Surrogate-model predictions

Task: estimate the ML-HSE06 result for interstitial Co next to interstitial N in diamond cubic Si (Fd-3m).
Answer: stabilization energy of the pair in Co_i(+1) + N_i(0) → Co_i–N_i(+1) 0.89 eV

Task: estimate the ML-estimated HSE06 result for the nearest-neighbour pair of the As_C substitutional defect and the Sc_C substitutional defect in cubic diamond (C).
Answer: fixed-charge binding energy for As_C(+1) + Sc_C(-1) → As_C–Sc_C(0) 0.4 eV

Task: estimate the ML-estimated HSE06 result for the Ti_Hf-Co_i complex in zircon-type HfSiO4.
Answer: binding energy (positive if they attract) (Ti_Hf(0) + Co_i(+1) → Ti_Hf–Co_i(+1)) 0.82 eV

Task: estimate the estimated HSE06 result for the V_O-C_i complex in tetragonal rutile SnO2.
Answer: binding energy, neutral complex from neutral partners 1.67 eV

Task: estimate the ML-HSE06 result for the nearest-neighbour pair of Mn at a site normally held by Zr and As on the Zr sublattice in monoclinic ZrO2.
Answer: pair binding energy (As_Zr(+1) + Mn_Zr(0) → As_Zr–Mn_Zr(+1)) 0.23 eV

Q: What does estimated HSE06 give for substitutional Se on the As sublattice next to a F_i interstitial in zinc-blende GaAs?
A: The E_B (neutral) is 1.7 eV.

Q: What does estimated HSE06 give for Mg at a site normally held by C next to Pt on the Si sublattice in 4H-SiC?
A: The binding energy of the pair in charge state +2 is 2.2 eV.

Q: What does ML-HSE06 give for the V_Ga defect and substitutional La on the Ga site on neighbouring sites in crystalline InGaZnO4, with Ga and Zn ordered in rows?
A: The binding energy (positive if they attract) (between neutral defects) is 1.13 eV.

Task: estimate the ML-estimated HSE06 result for a nearest-neighbor pair of a nitrogen vacancy and hafnium at a gallium site in wurtzite GaN (P63mc).
Answer: charge-neutral pair binding energy 1.17 eV

Task: estimate the estimated HSE06 result for a complex of a C atom occupying an In site and Zr substituting for In in zinc-blende InP (F-43m).
Answer: energy lowering upon pairing, C_In(+1) + Zr_In(+1) → C_In–Zr_In(+2) -0.13 eV

Task: estimate the surrogate HSE06 result for a vacant O site and the Si-on-O substitution on neighbouring sites in HfO2 (Pca21).
Answer: stabilization energy of the pair in Si_O(-2) + v_O(0) → Si_O–v_O(-2) 0.7 eV

Q: What does ML-HSE06 give for the Sr_Si-Y_Si complex in β-Si3N4?
A: The binding energy for Sr_Si(+1) + Y_Si(+1) → Sr_Si–Y_Si(+2) is 1.11 eV.

Q: What does estimated HSE06 give for a nearest-neighbor pair of Ti at an In site and P on the In site in bixbyite In2O3 (Ia-3)?
A: The binding energy (positive if they attract) (between neutral defects) is 0.37 eV.

Q: What does ML-HSE06 give for Ti on the Mo sublattice and Ti at a site normally held by Mo on neighbouring sites in bulk 2H-MoS2?
A: The binding energy (positive if they attract) (between neutral defects) is 0.12 eV.

Q: What does ML-predicted HSE06 give for Be on Ga's site next to Cd on Ga's site in β-Ga2O3 (C2/m)?
A: The binding energy (positive if they attract) (Be_Ga(0) + Cd_Ga(+1) → Be_Ga–Cd_Ga(+1)) is 0.78 eV.

Q: What does surrogate HSE06 give for the nearest-neighbour pair of the La-on-Sr substitution and substitutional Fe on the Ti site in tetragonal SrTiO3?
A: The energy gain upon Fe_Ti(0) + La_Sr(+1) → Fe_Ti–La_Sr(+1) is 0 eV.

Task: estimate the surrogate HSE06 result for the Ga_Hf-Re_Hf pair in Hf0.5Zr0.5O2 in hafnia's polar orthorhombic form, with Hf and Zr in alternate (001) planes.
Answer: binding energy (positive if they attract) (between neutral defects) 3.15 eV

Task: estimate the ML-estimated HSE06 result for La in place of one Al atom paired with a C_i interstitial in α-Al2O3.
Answer: binding energy of the pair in charge state +1 0.48 eV

Task: estimate the ML-HSE result for the complex formed by the vanadium interstitial and bromine substituting for antimony in GaSb.
Answer: binding energy (positive if they attract) (Br_Sb(0) + vanadium_i(0) + e⁻ → Br_Sb–vanadium_i(-1)) 0.6 eV

Q: What does ML-HSE06 give for the Mo_Si substitutional defect and La at a site normally held by Si side by side in zircon, ZrSiO4?
A: The binding energy (positive if they attract) (La_Si(-1) + Mo_Si(+2) → La_Si–Mo_Si(+1)) is 0.8 eV.

Task: estimate the surrogate hybrid DFT (HSE06) result for vanadium in an interstitial position adjacent to copper in an interstitial position in Si₂N₂O (disilicon dinitride oxide) (Cmc2₁, orthorhombic).
Answer: association energy (positive means attraction) for Cuᵢ• + vanadiumᵢ• ⇌ (Cuᵢ–vanadiumᵢ)•• -0.16 eV

Task: estimate the ML-HSE06 result for the Cl_O-Sb_Ge complex in α-quartz GeO2 (P3121).
Answer: neutral binding energy 1.03 eV

Q: What does surrogate HSE06 give for W at a site normally held by B with Al at a site normally held by B as its nearest neighbour in h-BN (P63/mmc)?
A: The binding energy (positive if they attract) (Al_B(0) + W_B(+1) → Al_B–W_B(+1)) is 0.45 eV.

Q: What does ML-predicted HSE06 give for the Hf_Ga-Co_i complex in zinc-blende GaP?
A: The Fermi-level-dependent binding energy at the conduction band's bottom is 0.67 eV.